# Surrogate-model predictions for materials that may not exist

We ran ML-r²SCAN+rVV10 on Ca₄As₂S [Cmce] and found that its predicted VBM–CBM gap is 1.38 eV.
When La4Co3MnO12 [P-1] is calculated with ML-r²SCAN+U, the predicted VBM–CBM gap is 0.29 eV.
We ran ML-r²SCAN on CrNi6Pd [Fm-3m] and found that its predicted VBM–CBM gap is 0.00 eV.
When Y₁₅SnGe₂S₁₂ [I4/m] is calculated with ML-r²SCAN, the predicted VBM–CBM gap is 0.00 eV.
We ran ML-r²SCAN+rVV10 on C₆H₁₀Se₂ [P2₁/c] and found that its predicted VBM–CBM gap is 3.42 eV.
When Sc₅TiSi₅N₂ [C2/m] is calculated with ML-r²SCAN, the predicted VBM–CBM gap is 0.00 eV.
When Ba₂GaHfO₆ [P-3m1] is calculated with ML-r²SCAN+U, the predicted VBM–CBM gap is 0.00 eV.
When Np₄Sc₄SeS₃O₁₂ [P2₁/c] is calculated with ML-r²SCAN+rVV10, the predicted VBM–CBM gap is 0.52 eV.
We ran ML-r²SCAN on Er5Ni2Sn4 [Pbam] (remark: 4f levels left out) and found that its predicted VBM–CBM gap is 0.00 eV.
We ran ML-r²SCAN+U on Ac2FeGaO6 [R32] and found that its predicted VBM–CBM gap is 2.76 eV.
When Sn3MoN4 [C2] is calculated with ML-r²SCAN, the predicted VBM–CBM gap is 0.00 eV.
When La8CoIrPd2 [P2/m] is calculated with ML-r²SCAN, the predicted VBM–CBM gap is 0.00 eV.